Neural-network predictions for known or invented materials

[ML-r2SCAN] monoclinic CaF7I (No. 4), temp. 300 K: heat-capacity-weighted anharmonic phonon linewidth as a percentage of frequency = 6.89
[ML-r2SCAN+U] orthorhombic F15K2Mo3Rb4 (No. 31), temp. 300 K: heat-capacity-weighted anharmonic phonon linewidth as a percentage of frequency = 7.90
[ML-r2SCAN+rVV10] Ca4Bi2Se (I-42d), at 300 K: heat-capacity-weighted anharmonic phonon linewidth as a percentage of frequency = 2.60
[ML-r2SCAN] Mg4As2Se (I-42d), at 300 K: heat-capacity-weighted anharmonic phonon linewidth as a percentage of frequency = 1.74
[ML-r2SCAN] RbKZnF4 (I4mm), at 300 K: heat-capacity-weighted anharmonic phonon linewidth as a percentage of frequency = 6.88
[ML-r2SCAN] monoclinic Au3NbSSe2Te (No. 8), temp. 300 K: heat-capacity-weighted anharmonic phonon linewidth as a percentage of frequency = 3.83
[ML-r2SCAN+rVV10] KGdMnSe3 (Cmcm), at 300 K: heat-capacity-weighted anharmonic phonon linewidth as a percentage of frequency = 2.38
[ML-r2SCAN+rVV10] monoclinic CsFeTe2 (No. 15), temp. 300 K: heat-capacity-weighted anharmonic phonon linewidth as a percentage of frequency = 2.74
[ML-r2SCAN+U] La2MnGeO6 (P21/c), at 300 K: heat-capacity-weighted anharmonic phonon linewidth as a percentage of frequency = 2.89
[ML-r2SCAN] cubic Au2Cu5IrS6Se6 (No. 215), temp. 300 K: heat-capacity-weighted anharmonic phonon linewidth as a percentage of frequency = 3.32
[ML-r2SCAN] SrNbF7 (P213), at 300 K: heat-capacity-weighted anharmonic phonon linewidth as a percentage of frequency = 6.43
[ML-r2SCAN+rVV10] tetragonal CdCl2 (No. 137), temp. 300 K: heat-capacity-weighted anharmonic phonon linewidth as a percentage of frequency = 5.13